These calculated values have been blurred a little, so none is exact

Calculations on Fe_i in the +1 charge state in YOF (rhombohedral, unpaired electrons: 3) with approximate r2SCAN yield a rate-limiting migration barrier (within the (0 0 1) plane) of 2.48 eV.
Calculations on nitrogen on the oxygen site next to a V_Ga vacancy in InGaZnO4 in P2/m (an ordered alloy) with approximate HSE06 (remark: v_Ga can rearrange into a lower defect) yield a Fermi-level-dependent binding energy at the conduction band's bottom of -1.06 eV.
With approximate HSE06, we obtain for a complex of a Ga atom occupying a Zn site and Sn on the Zn site in B4 ZnO a thermodynamic +3/+1 level above the valence band of 2.59 eV.
With approximate HSE06, we obtain for Mg on the Ga sublattice with one S atom in place of a host O atom as its nearest neighbour in β-Ga2O3 a transition level below conduction band (+1/-1) of 2.2 eV.
With approximate HSE06, we obtain for Ga substituting for Si directly beside interstitial Li in α-quartz SiO2 (remark: Ga_Si–Li_i can rearrange into a lower defect) an energy released by the reaction Ga_Si(0) + Li_i(+1) → Ga_Si–Li_i(+1) of -0.21 eV.
Calculations on S on C's site next to Si on C's site in diamond with approximate HSE06 yield a 0/-1 level relative to the VBM of 5.12 eV.
Calculations on Mg on Ti's site next to Y on Ti's site in anatase TiO2 with approximate HSE06 (remark: the host may rearrange around Mg_Ti–Y_Ti(0)) yield a binding energy (positive if they attract) (Mg_Ti(0) + Y_Ti(0) → Mg_Ti–Y_Ti(0)) of 1.52 eV.
Calculations on Mg occupying one Hf site immediately neighbouring the Sn-on-Hf substitution in monoclinic HfO2 with approximate HSE06 yield a defect-pair binding energy for Mg_Hf(-2) + Sn_Hf(0) → Mg_Hf–Sn_Hf(-2) of 0.43 eV.
Calculations on the first-neighbour pair formed by substitutional Cl on the O site and a vacancy on the Zr sublattice in monoclinic ZrO2 with approximate HSE06 (remark: Cl_O–v_Zr can rearrange into a lower defect; v_Zr can rearrange into a lower defect) yield a binding energy (positive if they attract) (Cl_O(+1) + v_Zr(-4) → Cl_O–v_Zr(-3)) of 3.4 eV.
Calculations on a nearest-neighbor pair of substitutional C on the N sublattice and B replacing a N atom in h-BN with approximate HSE06 yield an association energy for B_N(0) + C_N(-1) → B_N–C_N(-1) of -0.03 eV.
With approximate HSE06, we obtain for Ge substituting for Y paired with F at a site normally held by O at nearest-neighbour distance in bixbyite Y2O3 a stabilization energy of the pair in F_O(0) + Ge_Y(-1) → F_O–Ge_Y(-1) of 1.74 eV.
Calculations on Si on Al's site next to Si on Al's site in rhombohedral perovskite LaAlO3 with approximate HSE06 yield a defect-pair binding energy for Si_Al(+1) + Si_Al(+1) → Si_Al–Si_Al(+2) of -0.91 eV.
Calculations on a Be_Ga substitution paired with an O atom occupying an As site in zinc-blende GaAs in F-43m with approximate HSE06 (remark: the host may rearrange around Be_Ga–O_As(-2)) yield a (0/-2) level measured from the valence band maximum of 1.04 eV.
With approximate r2SCAN, we obtain for S-site Se with an adjacent S vacancy [0] in WS2 in P63/mmc (bulk 2H) (remark: At the highest saddle the closed shell isn't the lowest electronic state; If the spin changes on the way, to 2 unpaired electrons, the barrier in r2SCAN could be as low as 3.18 eV; If the spin changes on the way, to 2 unpaired electrons, the barrier in HSE06 could be as low as 3.23 eV) a hopping barrier for long-range diffusion (within the (0 0 1) plane) of 3.12 eV.
With approximate HSE06, we obtain for a vacant In site in In0.5Ga0.5As, with In and Ga in alternate (001) planes (the real alloy is mostly random) (remark: v_In can rearrange into a lower defect) a thermodynamic charge transition level (-1/-2) from the valence band of 0.38 eV.
Calculations on Mg in place of one Al atom paired with a missing N atom in wurtzite AlN with approximate HSE06 yield a binding energy at E_F = the valence band's top of 1.53 eV.